Rough figures, taken from calculations and perturbed at random

Formula	Symmetry	Case	Functional	Remark	Result
fluorite CaF2	-	Ca vacancy	approximate HSE06	-	-1/-2 transition level relative to the CBM (downward) 7.32 eV
α-quartz SiO2	-	complex of hafnium substituting for silicon and interstitial sodium	approximate HSE06	the host may rearrange around Hf_Si–Na_i(-1); the host may rearrange around Na_i(-1)	binding energy (Fermi level at the conduction band's bottom) 1.24 eV
α-Al2O3	-	Zn at a site normally held by Al in the first coordination shell of Si occupying one Al site	approximate HSE06	some electrons of Si_Al–Zn_Al(-4) may be the host's own; Si_Al–Zn_Al(-4) may not be converged	depth of the -2/-4 level below the CBM 0.29 eV
wurtzite GaN	P63mc	Mn_Ga-V_Ga pair	approximate HSE06	-	transition level above valence band (-2/-3) 2.7 eV
C	Fd-3m	Sn on C's site next to Sn on C's site	approximate HSE06	Sn_C–Sn_C(0) may not be converged	pair binding energy (Sn_C(0) + Sn_C(0) → Sn_C–Sn_C(0)) -4.48 eV
monoclinic HfO2	-	C on O's site next to interstitial H	approximate HSE06	-	-1/-3 transition level relative to the CBM (downward) 0.94 eV
HfZrO4	Pc	V_O vacancy paired with a V_Zr vacancy, an ordered alloy	approximate HSE06	v_O–v_Zr(-6) may not be converged; v_Zr can rearrange into a lower defect	energy released by the reaction v_O(-2) + v_Zr(-4) → v_O–v_Zr(-6) -0.39 eV
Ga2O3	-	K interstitial with charge +1, β-phase	approximate r2SCAN	-	energy barrier for diffusion (excluding formation) (along [0 1 0]) 0.35 eV
BN	F-43m	Ni(i) in the 0 charge state, zinc-blende	approximate r2SCAN	-	activation energy for migration (in all three dimensions) 1.29 eV
4H-SiC	-	Mg_Si substitutional defect and the Mg-on-Si substitution side by side	approximate HSE06	Mg_Si–Mg_Si can rearrange into a lower defect	binding energy in the neutral charge state 0.27 eV
zircon-type ZrSiO4	-	nearest-neighbour configuration of La at a site normally held by Zr and La occupying one Zr site	approximate HSE06	-	binding energy evaluated at mid-gap -0.02 eV
monoclinic ZrO2	-	nearest-neighbor pair of a F_i interstitial and Al at a Zr site	approximate HSE06	Al_Zr–F_i(0) can rearrange into a lower defect; Al_Zr–F_i can rearrange into a lower defect; the host may rearrange around F_i(0); F_i can rearrange into a lower defect	binding energy in the neutral charge state 2.23 eV